Estimates from a network trained on simulations (not calculations).

We ran ML-r2SCAN on WC on ZnO(0001) and found that its interfacial energy γ is -0.1 J m-2.